Approximate values: calculated results with some random noise added.

For Fe in place of Al or Ga at the interface of Al0.5Ga0.5As on GaAs(001) (1.56×10¹⁴ per cm²), approximate r2SCAN meta-GGA gives the impurity energy on the Ga sublattice in the first atomic plane of Al0.5Ga0.5As, referenced to the principal interfacial site as about -0.02 eV.
Question: For interstitial Cl at the Ge/Si(111) interface (1.95×10¹⁴ cm⁻²) (remark: another sort of site lies lower), what is the relative energy of an interstitial in bulk silicon (main interface site as zero) in approximate r2SCAN meta-GGA? Answer: 0.2 eV.
If you need the relative energy of an interstitial in bulk silicon (main interface site as zero) for an interstitial O atom at the Si0.5Ge0.5-on-Si(111) interface (1.95×10¹⁴ cm⁻²) (remark: the alloy is an ordered stand-in), approximate r2SCAN meta-GGA gives about 0.30 eV.
The approximate HSE06 hybrid DFT value of the energy on the substitutional site in the interior of Si relative to the main interface site for Pb replacing Ge or Si at the interface between Si0.75Ge0.25 and the Si(110) substrate (1.19×10¹⁴ cm⁻²) (remark: the alloy is an ordered stand-in) is 0.05 eV.
[approximate r2SCAN meta-GGA] The relative energy of an interstitial in bulk germanium (main interface site as zero) for S in place of Ge at the interface of GaAs on Ge(110) (1.46×10¹⁴ per cm²) (remark: another sort of site lies lower) is 0.4 eV.
What does approximate HSE06 hybrid DFT give for the relative energy (Ga site in the 2nd atomic layer of GaAs vs. main interface site) of a substitutional Fe impurity (Al or Ga site) at the AlAs/GaAs(001) interface (1.56×10¹⁴ cm⁻²)? about 0.06 eV.
Going by approximate r2SCAN meta-GGA, the energy on the substitutional site in the interior of Si relative to the main interface site for As substituting for Ge or Si at the Si/Si0.75Ge0.25(001) interface (1.66×10¹⁴ cm⁻²) (remark: the alloy is an ordered stand-in) should be about 0.00 eV.
Approximate HSE06 hybrid DFT predicts the energy on the substitutional site in the interior of Ge relative to the main interface site for the Ge/Si0.25Ge0.75(001) heterojunction with an interfacial Ge or Si atom replaced by B (1.59×10¹⁴ cm⁻²) (remark: the alloy is an ordered stand-in) to be about 0.0 eV.
Note on a substitutional Sc impurity (Al or In site) at the In0.5Al0.5As/InP(001) interface (1.43×10¹⁴ cm⁻²): energy at the Al site in bulk In0.5Al0.5As relative to the main interface site with approximate r2SCAN meta-GGA is about 0.18 eV.
